Machine-learning estimates, not calculations

{"formula": "fluorite-type calcium difluoride", "case": "diffusion of the Y_Ca-V_Ca complex, singly negative", "xc": "ML-predicted HSE06", "migration barrier [eV]": 2.72}
{"formula": "SnO2", "sg": "P42/mnm", "case": "Re migration by the vacancy mechanism, rutile, on Sn's site, paired with a vacancy of Sn, charge -4", "xc": "ML-estimated r2SCAN", "migration barrier [eV]": 3.43}
{"formula": "diamond-cubic germanium", "case": "diffusion of the Te_Ge-V_Ge complex, doubly positive", "xc": "ML-estimated r2SCAN", "migration barrier [eV]": 1.33}
{"formula": "orthorhombic yttrium trifluoride", "case": "diffusion of the O_F-V_F complex, doubly negative", "xc": "estimated r2SCAN", "migration barrier [eV]": 1.54}
{"formula": "orthorhombic disilicon dinitride oxide", "case": "Gaᵢ migration, triply positive", "xc": "ML-predicted HSE06", "migration barrier [eV]": 0.8}
{"formula": "zinc-blende aluminium arsenide", "case": "diffusion of the N_As-V_As complex, singly negative", "xc": "surrogate r2SCAN", "migration barrier [eV]": 2.61}
{"formula": "rhombohedral lithium metatantalate", "case": "Alᵢ migration, singly positive", "xc": "ML-predicted r2SCAN", "migration barrier [eV]": 1.52}
{"formula": "HfO2", "sg": "P21/c", "case": "Si migration by the interstitial mechanism, monoclinic, charge +2", "xc": "estimated r2SCAN", "migration barrier [eV]": 2.74}